Rough figures, taken from calculations and perturbed at random.

In the case of the (V(N)–Al(B)) defect complex in h-BN (remark: Al_B–v_N(-1) has rearranged away from the named sites), the charge-state transition level (0/1-) referenced to the VBM from approximate DFT (r2SCAN) is about 3.24 eV.
For the GaN–InxAl1−xN (x = 0.375) heterointerface, strained to GaN (0001), the approximate HSE06 with spin–orbit coupling conduction band offset ΔE_c (positive if lower in the first layer) is -0.34 eV.
Modelling H as an interstitial at the interface of In0.5Ga0.5As on InP(001) (1.43×10¹⁴ per cm²) with approximate hybrid DFT (HSE06), one finds that the ΔE (main interface site → interstitial site in bulk InP) is about 0.04 eV.
The impurity segregation energy (interface minus bulk GaN) that approximate hybrid DFT (HSE06) assigns to Mn substituting for Al or Ga at the Al0.25Ga0.75N/GaN(0001) interface (2.85×10¹⁴ per cm²) is about 0.0 eV.
With exchange and correlation described by approximate dielectric-dependent hybrid with spin–orbit coupling, the valence band offset ΔE_v (positive if lower in the second layer) for the CaTiO3–CaZrxTi1−xO3 (x = 0.5) heterointerface, strained to CaZr0.5Ti0.5O3 (001) is about 0.4 eV.
